Estimated by a model fitted to DFT

TaAs(001) [I4₁md]/KTaO₃(100) [Pm3̄m] junction | ML-predicted r2SCAN+rVV10 (remark: this method failed a lab check: work of separation) | interfacial work of separation: 0.4 J/m2